ML-r²SCAN+rVV10 predicts that a film of P213 RuSi(100) on P3121 GeO2(10-10) (remark: this method failed a lab check) has a work of separation of 2.54 J/m².
ML-r2SCAN predicts that Rb8ThSiMo6O26 in P-1 has a formation energy of -2.48 eV/atom.
ML-HSE06 on a learned potential's paths predicts that migration of the O vacancy in LaTmO3 in Pnma (ion charge: -2, path: the easiest) has a migration barrier of 0.45 eV.
ML-r²SCAN+rVV10 gives Sc3Nd2As4(102) surface in P21/c a work function of 3.33 eV.